Surrogate-model predictions (not calculations):

When KMoSbO6 in Ima2 is calculated with ML-r²SCAN+U, the mean linear thermal expansion at 300 K is 9.1 ppm/K.
We ran ML-r²SCAN, quasi-harmonic to first order on Mn11IrZn12 in Pbca and found that its mean linear thermal expansion at 300 K by r2SCAN is 16.5 10⁻⁶/K.
When Ru2AlGe in Fm-3m, cubic is calculated with ML-r²SCAN, quasi-harmonic to first order, the mean linear thermal expansion at 300 K by r2SCAN is 8.5 10⁻⁶/K.
When Ti3MnAl12Co4Ni12 in I4/mmm, tetragonal is calculated with ML-r²SCAN, quasi-harmonic to first order, the mean linear thermal expansion at 300 K by r2SCAN is 10.4 10⁻⁶/K.
When Al8B4Sb9As3 in P-6 is calculated with ML-r²SCAN+rVV10, the mean linear thermal expansion at 300 K is 4.7 ppm/K.
When Pr5Si3 in P63/mcm, hexagonal is calculated with ML-DFT-r2SCAN, the mean linear thermal expansion at 300 K is 10.3 ppm/K.
When GeSiAs2 in Cm, monoclinic is calculated with ML-DFT-r2SCAN, the mean linear thermal expansion at 300 K is 8.6 ppm/K.
We ran ML-r²SCAN, quasi-harmonic to first order on Te9Pt10Au5Se6 in C2/m, monoclinic and found that its mean linear thermal expansion at 300 K by r2SCAN is 8.1 10⁻⁶/K.
We ran ML-r²SCAN+rVV10, quasi-harmonic to first order on K2HfSi3O9 in C2/m, monoclinic and found that its mean linear thermal expansion at 300 K by r2SCAN is 6.8 10⁻⁶/K.
We ran ML-r²SCAN, quasi-harmonic to first order on LuAl2Cu5SiNi2 in P4/mmm and found that its mean linear thermal expansion at 300 K by r2SCAN is 13.6 10⁻⁶/K.
We ran ML-r²SCAN, quasi-harmonic to first order on Mg3MoO6 in R-3, rhombohedral and found that its mean linear thermal expansion at 300 K by r2SCAN is 11.2 10⁻⁶/K.
We ran ML-r²SCAN+rVV10, quasi-harmonic to first order on Ba8La8GeN8 in C2/m, monoclinic and found that its mean linear thermal expansion at 300 K by r2SCAN is 12.4 10⁻⁶/K.